Output of a DFT surrogate for possibly hypothetical materials:

* zirconium-tellurium-selenium glass (61 at.% Zr, 15 at.% Te and 24 at.% Se): ML-DFT (r2SCAN) (remark: a learned potential made the glass) static dielectric constant 19.3
* AlGaAs2(110) with a NiSb overlayer: ML-DFT (r2SCAN) interface energy 0.93 J/m²
* Al-Si-Mg-O glass (cation ratio Al:Si:Mg = 62:20:18): ML-DFT (r2SCAN) (remark: a learned potential made the glass) estimated gap with tail states 4.12 eV
* Sc7MoW2O20 in P6_3/mcm, #193, neutral vacancy on the oxygen sublattice, under oxygen-rich conditions: ML-r2SCAN+U formation energy -0.03 eV